A fitted model's guesses for materials that may not exist (not simulated directly)

[ML-r2SCAN+rVV10] orthorhombic Cs2P3(001) covered by rhombohedral CaMgC2O6(10-14) (remark: this method failed a lab check): work of separation = 0.19 J/m²
[ML-DFT (r2SCAN)] Ti6Sn5 (space group Ibam), Sn–Ti antisite pair, charge: 0: energy to exchange two nearby atoms = 2.33 eV
[ML-DFT (r2SCAN)] Lu5O6S2(111) (space group P4332): surface energy = 0.93 J/m2
[ML-r2SCAN+rVV10 with HSE06 band edges] cubic KBr(100) on a wolframite InNbO4(010) substrate: valence offset (film less substrate) = 0.09 eV
[ML-r2SCAN with hybrid band edges] a-B0.6Nb0.4O1.9 deposited on 1L-MoSe2 (remark: a learned potential made the glass; this method failed a lab check): electron barrier = 0.41 eV
[ML-RPBE] Rb4AuO(001) (space group Cmcm): adsorption energy of H by RPBE = -0.26 eV
[ML-r2SCAN+U] Ca2CuInO6 (space group C2/m): formation energy = -1.93 eV/atom
[ML-r2SCAN and r2SCAN+rVV10] GeAs2 (space group Pbam): electronic permittivity = 12.3